1. RbSc(SeO3)2 (space group R-3): ML-DFT (r2SCAN) static k value 9.3
2. AsN2Sb3Sr6Zn3 (space group P1, No. 1): ML-r2SCAN and r2SCAN+rVV10 static k value 16.9
3. BiGaO3 (space group Pm-3m, No. 221): ML-DFT (r2SCAN) static k value 159
4. Ba2Cu2F12Hg (space group P-1, No. 2): ML-r2SCAN+U and HSE06 static k value 9.8